Estimated by a model fitted to DFT

ML-estimated r2SCAN+rVV10 run on hexagonal Hf5Ge3(10-10) grown on C15 HfMo2(100) finished: work of separation = 4.3 J/m²
ML-estimated r2SCAN+rVV10 run on δ-Ni2Si(100) grown on cubic Mo3Si(110) finished: work of separation = 4.8 J/m²